Neural-network predictions (not simulated directly):

Task: estimate the ML-r2SCAN meta-GGA result for Mg<sub>3</sub>Ru<sub>2</sub> (space group P4<sub>1</sub>32).
Answer: predicted energy band gap 0.00 eV

Task: estimate the ML-r2SCAN meta-GGA result for CeRuTa<sub>5</sub> (space group C2/m).
Answer: predicted energy band gap 0.00 eV

Q: What does ML-r²SCAN0 give for Hg<sub>6</sub>HfO<sub>8</sub> (space group Fm-3m)?
A: The predicted energy band gap is 2.08 eV.

Task: estimate the ML-r2SCAN meta-GGA result for Ca<sub>2</sub>In<sub>17</sub> (space group R-3m).
Answer: predicted energy band gap 0.00 eV